VPd2Ge3 (Pmc21, no. 26) was studied in ML-r2SCAN, where its interband imaginary permittivity ε″ at 0.5 eV equals 42.9.
BaCa2Nb2O8 (R-3) (at 300 K) was studied in ML-r2SCAN, where its coherences' conductivity κC as a percentage of total lattice thermal conductivity equals 21.5.
Within ML-HSE06, ZrNBr (Pmmn) is found to have a refraction index of 2.24.
ScCo2GeC (Cmcm, no. 63) was studied in ML-r2SCAN, where its formation energy E_f calculated with spin–orbit coupling (SOC) equals -0.40 eV per atom.